Neither calculated nor measured, every value below is a machine-learned model's estimate of what the named method would find. Some random noise has been added.

The value we adopt for the surrogate DFT-HSE06 binding energy (positive if they attract) (between neutral defects) of the Cu-Ru pair (Cu_i–Ru_i) in diamond-cubic germanium (Fd-3m) is about 0.7 eV.
Property: binding energy (positive if they attract) (between neutral defects); system: a complex of the lithium interstitial and the oxygen interstitial in zinc blende Si$_{0.5}$Ge$_{0.5}$ (ordered mixed crystal); surrogate DFT-HSE06 value: about 0.8 eV.
Note on Na on Ge's site next to interstitial vanadium in zinc-blende SiGe (F-43m, an ordered alloy): association energy (> 0 is attractive) for neutral defects with surrogate DFT-HSE06 is about 2.7 eV.
The short answer is that the surrogate DFT-HSE06 binding energy (positive if they attract) (between neutral defects) for Ca on Ge's site next to interstitial W in zinc-blende SiGe (F-43m, an ordered alloy) is 2.2 eV.
With exchange and correlation described by surrogate DFT-HSE06, the sequential binding energy (energy with which the preformed neutral cluster holds one further neutral interstitial) for a single H interstitial attached to a single Bi4V defect in diamond cubic Si (Fd-3m, no. 227) is 0.17 eV.
Note that the surrogate DFT-HSE06 binding energy (positive if they attract) (between neutral defects) for a Sc–As defect pair (Sc(i)–As(Si)) in Si is 0.27 eV.
For the nitrogen-scandium pair (N_{i}–Sc_{i}) in diamond cubic Si (Fd-3m), surrogate DFT-HSE06 gives the Eb (energy released on pairing) for neutral defects as about 2.77 eV.
